ReTcS4 (space group P-1) / ML-HSE / estimated VBM–CBM gap: 1.45 eV
Sr₄LiAuCl₂ (space group P2/m, #10) / ML-HSE / estimated VBM–CBM gap: 0.00 eV
ScMn₂Ga₅ (space group I4/mmm, #139) / ML-HSE / estimated VBM–CBM gap: 0.00 eV
MgAl₂Te₂Se₂ (space group C2, #5) / ML-HSE / estimated VBM–CBM gap: 2.94 eV
Sc2TlBO6 (space group P1) / ML-HSE / estimated VBM–CBM gap: 3.33 eV
AlLu₃O₆ (space group Pca2₁, #29) / ML-HSE / estimated VBM–CBM gap: 5.67 eV
Sr2CaIn2Bi4 (space group C2/m) / ML-HSE / estimated VBM–CBM gap: 0.00 eV
Si4B3As9OsW (space group Amm2) / ML-HSE / estimated VBM–CBM gap: 0.88 eV
NbAsO₄ (space group Pbcn, #60) / ML-DD-r²SCANH with spin-orbit coupling / estimated VBM–CBM gap: 4.26 eV
NiMg₈Hg₃S₁₂ (space group Pmmm, #47) / ML-DD-RSH-CAM with spin-orbit coupling / estimated VBM–CBM gap: 2.43 eV
Lu2Hf3S9 (space group P-3c1) / ML-HSE / estimated VBM–CBM gap: 2.34 eV
Mn₃HgPoI₂Cl₈ (space group Immm, #71) / ML-HSE / estimated VBM–CBM gap: 1.99 eV
HfTi₄N₄ (space group I4/m, #87) / ML-HSE / estimated VBM–CBM gap: 0.00 eV
Al₃CrTe₂Se₄ (space group Cmc2₁, #36) / ML-HSE / estimated VBM–CBM gap: 1.28 eV
In₅GaTe₃SeS (space group P3̄, #147) / ML-GW (G0W0@r²SCAN) / estimated VBM–CBM gap: 1.28 eV
Ca2Mg4MoWN8 (space group P-1) / ML-HSE / estimated VBM–CBM gap: 3.42 eV
ordered Sr₀.₅Ca₁.₅LaTaO₆ (space group Imm2, #44) / ML-HSE / estimated VBM–CBM gap: 5.24 eV
K₂TcH₉ (space group P6̄2m, #189) / ML-HSE / estimated VBM–CBM gap: 6.01 eV
Ca₃Zr₂Si₇N₂O₁₈ (space group Pmn2₁, #31) / ML-HSE / estimated VBM–CBM gap: 5.55 eV
CdFe2(TeO4)2F2 (space group P-1) / ML-HSE / estimated VBM–CBM gap: 1.52 eV
KGa₄O(OH)₃F₈ (space group Cm, #8) / ML-HSE / estimated VBM–CBM gap: 5.36 eV
ordered CaSe₀.₂S₀.₈ (space group C2/m, #12) / ML-HSE / estimated VBM–CBM gap: 3.19 eV
KBa₃LaH₁₀ (space group Pm3̄m, #221) / ML-DD-r²SCANH with spin-orbit coupling / estimated VBM–CBM gap: 3.22 eV
ordered Zn₁.₅Cd₁₂Hg₁.₅SnS₁₆ (space group I4̄3m, #217) / ML-HSE / estimated VBM–CBM gap: 1.17 eV